# Values estimated by a neural network (not simulated directly)

| Compound | Symmetry | Method | Remark | Highest phonon wavenumber at q = 0 (without LO–TO splitting) [cm-1] |
|---|---|---|---|---|
| triclinic SrTa6O16 | P-1 | ML-r²SCANh | without LO-TO splitting | 973 |
| LiYCoWO6 | P21 | ML-r²SCAN+U | without LO-TO splitting | 833 |
| monoclinic Dy2MgGeO6 | P21/c | ML-HSE06 hybrid DFT | without LO-TO splitting | 698 |
| triclinic Ba2Nb2O7 | P-1 | ML-r2SCAN meta-GGA | without LO-TO splitting | 881 |